The following values are all machine-learning estimates of the named functional's results, rather than calculations or measurements. Some random noise has been added.

Property: segregation energy (final minus initial energy as the dopant leaves the semiconductor interior for the best interface site); system: the Se_Si substitutional defect at the interface that Si(001) forms with TiCu (remark: an idealized interface); ML-estimated r2SCAN value: -3.00 eV.
The ML-estimated r2SCAN prediction for the segregation energy (minimum dopant energy over interface sites minus its energy within the semiconductor) of Be substituting for Si at the interface of MgPd on Si(111) (remark: an idealized interface) is about -1.6 eV.
ML-estimated r2SCAN puts the segregation energy (negative when the best interface site is more stable than a site inside the semiconductor) for an interstitial Ag atom at the Si(111) face beneath a layer of LaH2 (remark: an idealized interface) at -0.79 eV.
According to ML-estimated r2SCAN, the bulk-to-interface segregation energy for one Ag atom in an interstitial position sitting between the amorphous Zr0.9Y0.1O1.95 film and the Si(001) surface (remark: an idealized interface; a learned potential made the glass) equals -0.8 eV.
Within ML-estimated r2SCAN, the segregation energy (negative when the best interface site is more stable than a site inside the semiconductor) for Mo at an interstitial site at the interface of Bi on Si(111) (remark: an idealized interface) comes to -0.20 eV.
Turning to the LaCu2/Si(001) interface with one Pt atom in an interstitial position (remark: an idealized interface), the ML-estimated r2SCAN bulk-to-interface segregation energy amounts to -3.4 eV.
For substitutional Sb on the Si site located at the SiGe(001)/V boundary (remark: an idealized interface), ML-estimated r2SCAN gives the bulk-to-interface segregation energy as -0.8 eV.
We consider substitutional Sb on the Ge site where Er3Si5 (AlB2 type with ordered vacancies) meets Ge(001) (remark: an idealized interface), for which the ML-estimated r2SCAN interface segregation energy (lowest-energy interface site minus semiconductor bulk site) is -1.1 eV.
[ML-estimated r2SCAN] The interfacial segregation energy (energy at the preferred interface site, taking the semiconductor interior as zero) for a substitutional Be atom placed at the Sc2Pt (relaxed from COD 2106085)-on-Si(110) interface (remark: an idealized interface) is -2.10 eV.
Applied to a substitutional Se atom at the interface between AuCu (relaxed from COD 9004223) and Ge(001) (remark: an idealized interface), ML-estimated r2SCAN gives the segregation energy (dopant energy at the best interface site minus that inside the semiconductor) as -2.1 eV.
Based on ML-estimated r2SCAN, the dopant segregation energy (positive if the dopant prefers the semiconductor interior to every interface site) for the V5Si3/SiGe(110) heterointerface hosting an interstitial Nb atom (remark: an idealized interface) is estimated at -2.7 eV.
When an interface between Lu (hcp) and Si(110) containing Zn on a host lattice site (remark: an idealized interface) is treated with ML-estimated r2SCAN, the best-site segregation energy is -1.54 eV.
ML-estimated r2SCAN | substitutional Bi on the Si site in the interfacial region of Er2Pt/SiGe(110) (remark: an idealized interface) | dopant segregation energy | -1.1 eV
Property: dopant segregation energy (best interface site relative to the semiconductor interior, negative if the interface is preferred); system: substitutional Al on the Si site at an interface site in the Yb/Si(001) stack (remark: an idealized interface); ML-estimated r2SCAN value: -1.43 eV.
With the ML-estimated r2SCAN functional, the segregation energy per dopant atom for PdGe on Si(111) with substitutional Be on the Si site at the interface (remark: an idealized interface) works out to about -1.6 eV.
